# Output of a DFT surrogate for materials that may not exist (not calculations)

Task: estimate the ML-r2SCAN+rVV10 result for amorphous Si79B16Zr5 oxide (remark: a learned potential made the glass).
Answer: formation energy -2.94 eV/atom

Task: estimate the ML-r2SCAN+rVV10 result for a-La0.43Hf0.36Al0.21O1.68 (remark: a learned potential made the glass).
Answer: formation energy -3.66 eV/atom

Q: What does ML-r2SCAN+rVV10 give for a-SiBOxNy (Si:B = 56:44, O:N = 62:38) (remark: a learned potential made the glass)?
A: The formation energy is -2.01 eV/atom.

Task: estimate the ML-r2SCAN+rVV10 result for amorphous In83Sb14Zn3 oxide (remark: a learned potential made the glass).
Answer: formation energy -1.76 eV/atom

Q: What does ML-r2SCAN+rVV10 give for amorphous As12Se88 (remark: a learned potential made the glass)?
A: The formation energy is 0.06 eV/atom.

Q: What does ML-r2SCAN+rVV10 give for a-SiOxNy (O:N = 53:47) (remark: a learned potential made the glass)?
A: The formation energy is -1.95 eV/atom.

Q: What does ML-r2SCAN+rVV10 give for a-P0.48Ta0.46B0.06O2.44 (remark: a learned potential made the glass)?
A: The formation energy is -2.65 eV/atom.

Q: What does ML-r2SCAN+rVV10 give for a-Al0.63Zr0.22Sr0.15O1.535 (remark: a learned potential made the glass)?
A: The formation energy is -3.35 eV/atom.

Task: estimate the ML-r2SCAN+rVV10 result for amorphous Zr46Ta40Si14 oxide (remark: a learned potential made the glass).
Answer: formation energy -3.28 eV/atom

Q: What does ML-r2SCAN+rVV10 give for amorphous Si76Ca24 oxide (remark: a learned potential made the glass)?
A: The formation energy is -3.07 eV/atom.

Task: estimate the ML-r2SCAN result for a-Pb0.58H0.42 (remark: a learned potential made the glass).
Answer: formation energy -0.07 eV/atom

Q: What does ML-r2SCAN give for Zr0.44Al0.2B0.36 amorphous alloy (remark: a learned potential made the glass)?
A: The formation energy is -0.40 eV/atom.

Task: estimate the ML-r2SCAN+rVV10 result for a-Al0.11Ga0.09Te0.58S0.22 (remark: a learned potential made the glass).
Answer: formation energy -0.30 eV/atom

Task: estimate the ML-r2SCAN result for amorphous W52Ir40Pt8 (remark: a learned potential made the glass).
Answer: formation energy 0.06 eV/atom

Q: What does ML-r2SCAN+rVV10 give for amorphous Ir60Ta29Zr11 oxide (remark: a learned potential made the glass)?
A: The formation energy is -2.19 eV/atom.

Q: What does ML-r2SCAN+rVV10 give for amorphous Si69C31 at 2.355 g/cm³ (remark: a learned potential made the glass)?
A: The formation energy is 0.31 eV/atom.

Task: estimate the ML-r2SCAN+rVV10 result for a-Si0.55Na0.23Ti0.22O1.655 (remark: a learned potential made the glass).
Answer: formation energy -2.96 eV/atom

Task: estimate the ML-r2SCAN+rVV10 result for a-Si–N–H (40 at.% Si, 48 at.% N and 12 at.% H, ρ = 2.403 g/cm³) (remark: a learned potential made the glass).
Answer: formation energy -0.89 eV/atom

Q: What does ML-r2SCAN+rVV10 give for a-Si0.42Al0.42Ba0.16O1.63 (remark: a learned potential made the glass)?
A: The formation energy is -3.17 eV/atom.

Q: What does ML-r2SCAN give for Ta0.4Ti0.4Ni0.2 amorphous alloy (remark: a learned potential made the glass)?
A: The formation energy is -0.01 eV/atom.

Q: What does ML-r2SCAN give for amorphous Co60B27Nb13 (remark: a learned potential made the glass)?
A: The formation energy is -0.07 eV/atom.

Q: What does ML-r2SCAN+rVV10 give for a-In0.05Sb0.47Se0.48 (remark: a learned potential made the glass)?
A: The formation energy is -0.15 eV/atom.

Task: estimate the ML-r2SCAN result for amorphous Ni70P12B18 (remark: a learned potential made the glass).
Answer: formation energy -0.24 eV/atom

Q: What does ML-r2SCAN+rVV10 give for a-Ge0.28Te0.5Se0.22 (remark: a learned potential made the glass)?
A: The formation energy is -0.02 eV/atom.